Surrogate-model predictions

crystal  symmetry  system  method  result
quartz-type GeO2  -  Te in interstitial configuration, q = -2  ML-predicted r2SCAN  migration barrier 0.59 eV
SiC  P63mc  +2 state of interstitially diffusing O, 4H  ML-estimated r2SCAN  hopping barrier for long-range diffusion 2.86 eV